Surrogate-model predictions

surrogate HSE06 hybrid DFT run on wurtzite GaN, Sr_Ga–Be_Ga center finished: pairing energy (neutral pair from neutral constituents, energy released on pairing) = 1.27 eV
estimated HSE06 hybrid DFT run on monoclinic HfO2 (space group P21/c), Nb on Hf's site next to Ni on Hf's site finished: pairing energy (Fermi energy at mid-gap, energy released on pairing) = 0.65 eV